Pnma CaTiO3(100)/P6_3/mmc MoS2(0001) junction by ML-r²SCAN+rVV10 (remark: this method failed a lab check) -> work of separation (WoS) 0.37 J m-2
Al0.0625Ga0.9375N/In0.0625Ga0.9375N on AlN(0001) by ML-HSE06 with spin–orbit coupling (remark: this method failed a lab check) -> valence band offset Ev(Al0.0625Ga0.9375N) − Ev(In0.0625Ga0.9375N) -0.18 eV
In2ZnSn [P4/mmm] by ML-r²SCAN -> plasma energy ħω_p 9.50 eV
InP with an Al0.9Ta0.1O1.6 overlayer by ML-r²SCAN with hybrid band edges (remark: a learned potential made the glass; this method failed a lab check) -> conduction band offset Ec(Al0.9Ta0.1O1.6) − Ec(InP) 2.99 eV
CoLa3Sn3(1 0 0) surface [#12] by ML-r²SCAN -> work function Φ 2.72 eV
amorphous Ge22Si13Sb7Te58 (at.%) by ML-r²SCAN+rVV10 (remark: a learned potential made the glass) -> material density 5.09 g/cm^3
O7Si5 [#8] by ML-PBEsol+U -> high-frequency relative permittivity 3.22
film of Tl(0001) on zinc blende-structured BN(110) by ML-r²SCAN+rVV10 with HSE06 band edges -> electron Schottky barrier 1.74 eV
CdRb2S3SeSi(0 1 0) surface [#8] by an ML model of the study of adsorption in HSE06+D4 (starting from r²SCAN's structures) -> H* adsorption energy ΔE_ads (hybrid DFT, HSE06+D4) 1.35 eV
amorphous Si42Te33S25 by ML-HSE (remark: a learned potential made the glass) -> predicted band gap Eg excluding band-tail states 2.18 eV
FeNiRh2 [#123] by ML-r²SCAN -> plasma energy ħω_p 6.06 eV
C14H14BrN3O2 [#4] by ML-r²SCAN+rVV10 -> hole mass 9.1 mₑ
Br2CsGeI(1 1 3) surface [#123], from the bulk band edges by ML-r²SCAN+rVV10 -> E_vac − E_VBM 4.38 eV
EuNbTi3 [#63] by ML-r²SCAN -> plasma energy ħω_p 2.26 eV
BeBiPSi(5 1 -2) surface [#9] by ML-r²SCAN -> surface energy σ 0.79 J m-2
GaSb7 [#225] by ML-r²SCAN -> modulus of elasticity in shear 22.9 GPa
Ba6Se5Te [#12] by ML-r²SCAN+rVV10 -> CBM effective mass 0.41 mₑ
Hf3La5N9(1 1 0) surface [#64], from the bulk band edges by ML-r²SCAN -> E_vac − E_VBM 2.87 eV
crystalline W3TiN4 on amorphous HfO2 by ML-r²SCAN (remark: a learned potential made the glass; this method failed a lab check) -> effective workfunction Φ_eff 4.21 eV
R-3m TlSbTe2(0001)/P6_3mc ZnS(0001)A [4H polytype] junction by ML-r²SCAN+rVV10 (remark: this method failed a lab check) -> work of separation (WoS) 0.30 J m-2
ScSi/O-terminated diamond(110) interface by ML-r²SCAN -> specific interfacial energy -4.09 J m-2
La2Se2S [Ibam] by ML-DD-RSH-CAM with spin-orbit coupling -> predicted band-gap energy 1.40 eV
Ta(110) on YB6(111) (calcium hexaboride structure) by ML-r²SCAN+rVV10 (remark: this method failed a lab check) -> interfacial cleavage energy 3.57 J m-2
HfSiO4 with a crystalline MnN overlayer, with 4.5 interfacial O atoms per nm² by ML-r²SCAN (remark: a learned potential made the glass; this method failed a lab check) -> effective workfunction Φ_eff 5.46 eV
LaO4Sb [#88] by ML-r²SCAN -> hole mass 6.2 mₑ
TiNi2Ga/Ge(100) interface by ML-r²SCAN -> specific interfacial energy 0.73 J m-2
Mg3N4Ti4(0001) surface [#164] by an ML model of the study of adsorption in HSE06 (starting from r²SCAN's structures) -> hydrogen adsorption energy calculated with the HSE06 hybrid functional -0.49 eV
Fe6Ge6Li [#71] by ML-r²SCAN -> room-temperature resistivity 89 μΩ-cm
NbO5P [#5] by ML-r²SCAN -> electronic part of the relative permittivity at the r²SCAN level 3.84
In0.375Al0.4375Ga0.1875As0.3125Sb0.6875/HgCdS (56.25% Hg) interface (substrate: InP(001)) by ML-HSE06 with spin–orbit coupling (remark: this method failed a lab check) -> conduction band offset Ec(Hg0.5625Cd0.4375S) − Ec(In0.375Al0.4375Ga0.1875As0.3125Sb0.6875) -1.21 eV
O8SrTa4 [#25] by ML-r²SCAN -> enthalpy of formation -2.91 eV/atom
Ag2CdS4Si(1 1 2) surface [#121], from the bulk band edges by ML-r²SCAN -> E_vac − E_VBM 5.98 eV